ML estimates for materials that may not exist.

NaNb0.25Sb0.75O3/LaAl0.75Y0.25O3 heterojunction (substrate: PbHfO3(001)); an ML model of a dielectric-dependent hybrid with spin–orbit coupling (remark: this method failed a lab check); electron barrier from NaNb0.25Sb0.75O3 into LaAl0.75Y0.25O3 3.07 eV
amorphous Zn88S12 oxide; ML-r2SCAN+rVV10 (remark: a learned potential made the glass); Young's modulus E 82 GPa